Estimates for ideal, clean interfaces

tetragonal BaNb7O9 (001) grown on rocksaline MgMoN2 (10-12) | ML-estimated r²SCAN+rVV10 (remark: this method failed a lab check: work of separation) | work of separation 1.5 J/m²
cubic AuZn (110) grown on hexagonal BeO (11-20) | ML-estimated r²SCAN+rVV10 (remark: this method failed a lab check: work of separation) | work of separation 0.6 J/m²
cubic GeTe (100) grown on trigonal Te (10-10) | ML-estimated r²SCAN+rVV10 | work of separation 0.3 J/m²
rutile RuO2 (101) grown on orthorhombic Fe3C (110) | ML-estimated r²SCAN+rVV10 | work of separation 3.7 J/m²
tetragonal Y2BiO2 (001) grown on orthorhombic IrGe (001) | ML-estimated r²SCAN+rVV10 | work of separation 2.7 J/m²
Pnma Mg2SiO4(010) on R-3m KNdTe2(10-14) | ML-estimated r²SCAN+rVV10 | work of separation 1.2 J/m²
P-6m2 LiPd(0001) on I4/mcm CsN3(110) | ML-estimated r²SCAN+rVV10 (remark: this method failed a lab check: work of separation) | work of separation 0.3 J/m²
R-3m PtTe(0001) on P3112 V6C5(0001) | ML-estimated r²SCAN+rVV10 | work of separation 1.2 J/m²
fcc Pt (100) grown on orthorhombic Sr3GeO (010) | ML-estimated r²SCAN+rVV10 (remark: this method failed a lab check: work of separation) | work of separation 2.4 J/m²
V-terminated V2AlC (0001) covered by Pd (111) | ML-estimated r²SCAN+rVV10 (remark: this method has passed no lab check, and failed one on pairs that react) | work of separation 5.4 J/m²
L21 Co2MnSn (100) grown on cubic InAs (100) | ML-estimated r²SCAN+rVV10 (remark: this method failed a lab check: work of separation) | work of separation 2.9 J/m²
Cmcm V2B3(010) on R3m CsGeI3(11-20) | ML-estimated r²SCAN+rVV10 (remark: this method failed a lab check: work of separation) | work of separation 2 J/m²
Pm-3m CoAl(110) on Pnma LaGaO3(001) | ML-estimated r²SCAN+rVV10 (remark: this method failed a lab check: work of separation) | work of separation 1.5 J/m²
Pnma Ir2Si(100) on Fm-3m HoN(100) | ML-estimated r²SCAN+rVV10 (remark: this method failed a lab check: work of separation) | work of separation 2.9 J/m²
cubic CdSe (100) grown on tetragonal Ba2ZnN2 (101) | ML-estimated r²SCAN+rVV10 | work of separation 1 J/m²
hexagonal Al5C3N (0001) grown on cubic KMgF3 (100) | ML-estimated r²SCAN+rVV10 | work of separation 0.7 J/m²